# Approximate values from a learned model for materials that may not exist (not calculations)

Calculations on amorphous Si-Hf-O-N (cation ratio Si:Hf = 67:33, N/(N+O) = 0.5) with ML-DFT-r2SCAN (remark: a learned potential made the glass) yield an ε(0) of 10.9.
Calculations on In0.3125Al0.5Ga0.1875N/Al0.875Ga0.125N on Al0.1875Ga0.8125N(0001) with ML-HSE06 + spin-orbit coupling (remark: this method failed a lab check) yield a ΔEv (In0.3125Al0.5Ga0.1875N relative to Al0.875Ga0.125N) of 0.63 eV.
With ML-HSE06 + spin-orbit coupling, we obtain for the AlxGa1−xN (x = 0.875)/In0.125Al0.625Ga0.25N interface grown on GaN(0001) (remark: this method failed a lab check) a ΔEv (Al0.875Ga0.125N relative to In0.125Al0.625Ga0.25N) of -0.21 eV.
With ML-r²SCANh, we obtain for Ca3Ce2O7 (#165) (remark: without LO-TO splitting) a highest-frequency Γ mode without LO–TO splitting of 607 1/cm.
Calculations on W at the Nb position (W_Nb) in Ag3NbS4 (#215) with ML-DFT-HSE06 (remark: further charges may be stable) yield a (+/0) level relative to the valence band maximum of 1.23 eV.
Calculations on monolayer InSe on MoSi2(110) with ML-r²SCAN+rVV10 with HSE06 band edges (remark: this method failed a lab check) yield an electron barrier height of 0.24 eV.
Calculations on CaMg2Bi2 (10-11) [P-3m1] covered by KAs (001) [P2_12_12_1] with ML-r²SCAN+rVV10 with HSE06 band edges yield a ΔEv (KAs relative to CaMg2Bi2) of -0.59 eV.
Calculations on La3Er2Al6Ga4Pt10 (#166) with ML-DFT-r2SCAN yield a heat of formation of -1.13 eV atom⁻¹.
Calculations on KLiCe2Se4 (Cmcm) with ML-r²SCAN+rVV10 (remark: without LO-TO splitting) yield a highest-frequency Γ mode without LO–TO splitting of 345 1/cm.
Calculations on the (010) Mg5As8 surface (#12) with ML-DFT-r2SCAN yield a VBM depth below vacuum of 4.58 eV.
Calculations on Ge2Ir (#63) with ML-DFT-r2SCAN yield an unscreened plasma frequency of 4.58 eV.
Calculations on AgMoSe5 (#35) with ML-r²SCAN+rVV10 yield an unscreened plasma frequency of 1.86 eV.
With ML-HSE06 + spin-orbit coupling, we obtain for the germanium/InxAl1−xAs (x = 0.25) interface grown on Si0.75Ge0.25(110) (remark: this method failed a lab check) a ΔEv (Ge relative to In0.25Al0.75As) of 0.92 eV.
Calculations on a scandium phosphide/SiGe (001) stack with ML-DFT-r2SCAN yield a specific interfacial energy of 1.14 J/m^2.
Calculations on N at the S position (N_S) in α-diterbium trisulfide (at the defect's most favorable μ limit) with ML-r²SCAN with HSE06 band edges (remark: further charges may be stable) yield a defect formation energy with EF halfway between the VBM and CBM of 2.02 eV.
With ML-DFT-r2SCAN, we obtain for the hafnium–molybdenum anti-site defect pair in Hf2Mo2N (#143) (charge: 0) an energy cost of swapping two nearby atoms of 1.32 eV.